A fitted model's guesses for materials that may not exist.

1. Ag₂BaGeS₄(110)/Si(110): ML-r2SCAN+rVV10 (remark: this method failed a lab check) work of separation 1.3 J/m²
2. Na₃As(101̄0)/TiO₂(100) [P4₁2₁2], lattice match 2: ML-r2SCAN+rVV10 (remark: this method failed a lab check) work of separation 1.0 J/m²